# Predictions of a model fitted to DFT for known or invented materials (not calculations)

Formula	Theory	Remark	Change in threshold voltage [V]
stack with a mixed oxide of dysprosium (75%) and lithium (25%) between amorphous SiO2 and amorphous HfO2	ML-r²SCAN	a learned potential made the glass; this method failed a lab check; the HfO2 is largely crystalline	-0.57
stack with a mixed oxide of cerium (75%) and molybdenum (25%) between amorphous SiO2 and amorphous HfO2	ML-r²SCAN	a learned potential made the glass; this method failed a lab check; the HfO2 is largely crystalline	-0.47
stack with a mixed oxide of tantalum (50%) and yttrium (50%) between amorphous SiO2 and amorphous HfO2	ML-r²SCAN	a learned potential made the glass; this method failed a lab check; the HfO2 is largely crystalline	-0.19
stack with a mixed oxide of boron (75%) and germanium (25%) between amorphous SiO2 and amorphous HfO2	ML-r²SCAN	a learned potential made the glass; this method failed a lab check; the HfO2 is largely crystalline	-0.15
stack with a mixed oxide of beryllium (50%) and polonium (50%) between amorphous SiO2 and amorphous HfO2	ML-r²SCAN	a learned potential made the glass; this method failed a lab check; the HfO2 is largely crystalline	-0.63
stack with a mixed oxide of gadolinium (75%) and tin (25%) between amorphous SiO2 and amorphous HfO2	ML-r²SCAN	a learned potential made the glass; this method failed a lab check; the HfO2 is largely crystalline	-0.36
a-SiO2/(Mg,Sc)O_x/a-HfO2 (interlayer with Mg:Sc = 50:50 and 3.6×10¹⁴ cations cm⁻²)	ML-r²SCAN	a learned potential made the glass; this method failed a lab check; the HfO2 is largely crystalline	-0.26
amorphous SiO2/HfO2 with an oxide layer of 75% In and 25% W	ML-r²SCAN	a learned potential made the glass; this method failed a lab check; the HfO2 is largely crystalline	-0.17
amorphous SiO2/HfO2 with an oxide layer of 75% Gd and 25% Sc	ML-r²SCAN	a learned potential made the glass; this method failed a lab check; the HfO2 is largely crystalline	-0.38
amorphous SiO2/HfO2 with an oxide layer of 75% Mg and 25% B	ML-r²SCAN	a learned potential made the glass; this method failed a lab check; the HfO2 is largely crystalline	-0.29
stack with a mixed oxide of strontium (50%) and tin (50%) between amorphous SiO2 and amorphous HfO2	ML-r²SCAN	a learned potential made the glass; this method failed a lab check; the HfO2 is largely crystalline	-0.64
stack with a mixed oxide of beryllium (75%) and strontium (25%) between amorphous SiO2 and amorphous HfO2	ML-r²SCAN	a learned potential made the glass; this method failed a lab check; the HfO2 is largely crystalline	-0.31